Estimates for ideal, clean interfaces

## P6422 TaSi2(0001) on Fm-3m LaH2(111)
ML-estimated r2SCAN+rVV10 results
W_sep: 2.31 J/m^2

## LiGa(111)/Cd(0001) interface
ML-estimated r2SCAN+rVV10 results
W_sep: 0.93 J/m^2

## P4mm BaTiO3(100) on P4/nmm LaCuOS(102)
ML-estimated r2SCAN+rVV10 results
W_sep: 1.51 J/m^2

## Ta5N6(0001)/AuSn(10-11) interface
ML-estimated r2SCAN+rVV10 results
W_sep: 2.24 J/m^2

## Ti(0001)/MgSc2S4(100) interface
ML-estimated r2SCAN+rVV10 results
remark: this method failed a lab check: work of separation
W_sep: 2.28 J/m^2

## Pt(100)/Y3Ge5(011) interface
ML-estimated r2SCAN+rVV10 results
W_sep: 4.25 J/m^2

## ZrTe3(001)/Ba3P4(100) interface
ML-estimated r2SCAN+rVV10 results
remark: this method failed a lab check: work of separation
W_sep: 0.65 J/m^2

## LaBi(100)/V3Si(100) interface
ML-estimated r2SCAN+rVV10 results
W_sep: 2.44 J/m^2

## Pm-3m TmIn3(110) on Fm-3m K2S(111)
ML-estimated r2SCAN+rVV10 results
remark: this method failed a lab check: work of separation
W_sep: 0.55 J/m^2

## SrPd5(10-10)/PbI2(0001) [4H polytype] interface
ML-estimated r2SCAN+rVV10 results
remark: this method failed a lab check: work of separation
W_sep: 0.8 J/m^2

## Fm-3m HfC(100) on C2/m BiS2(110)
ML-estimated r2SCAN+rVV10 results
remark: this method failed a lab check: work of separation
W_sep: 0.91 J/m^2

## Fd-3m YRh2(110) on P42/mnm MoO2(100)
ML-estimated r2SCAN+rVV10 results
W_sep: 2.81 J/m^2

## V(110) on Li2O(110) (antifluorite structure)
ML-estimated r2SCAN+rVV10 results
remark: this method failed a lab check: a work of adhesion's change between two substrates
W_sep: 1.59 J/m^2

## MoC(11-20)/ZnO2H2(001) interface
ML-estimated r2SCAN+rVV10 results
remark: this method failed a lab check: work of separation
W_sep: 1.87 J/m^2

## Co2MnAl(100)/Al5C3N(0001) interface
ML-estimated r2SCAN+rVV10 results
remark: this method failed a lab check: work of separation
W_sep: 2.37 J/m^2

## PdCu3(100)/In(110) interface
ML-estimated r2SCAN+rVV10 results
W_sep: 2.58 J/m^2

## ZnTe(110)/K2Se(110) interface
ML-estimated r2SCAN+rVV10 results
W_sep: 0.48 J/m^2

## bcc W(110)/Ti2O(10-10) interface
ML-estimated r2SCAN+rVV10 results
W_sep: 5.34 J/m^2

## Pnma BaH2(100) on Fm-3m CaS(100)
ML-estimated r2SCAN+rVV10 results
W_sep: 1.07 J/m^2

## CoAl(110)/cubic GaN(110) interface
ML-estimated r2SCAN+rVV10 results
remark: this method failed a lab check: work of separation
W_sep: 2.22 J/m^2

## Pt3Sn(111) on top of molybdenum disilicide-type MoSi2(001)
ML-estimated r2SCAN+rVV10 results
remark: this method has passed no lab check, and failed one on pairs that react
W_sep: 3.56 J/m^2

## TiH2(101)/Zn2SnO4(011) [spinel (111)] interface
ML-estimated r2SCAN+rVV10 results
remark: this method failed a lab check: work of separation
W_sep: 2.55 J/m^2

## I4/mcm Ta2Ni(101) on Pm-3m AuZn(100)
ML-estimated r2SCAN+rVV10 results
W_sep: 3.96 J/m^2

## Nb(100)/Sr2TiO4(001) interface
ML-estimated r2SCAN+rVV10 results
remark: this method failed a lab check: work of separation
W_sep: 1.48 J/m^2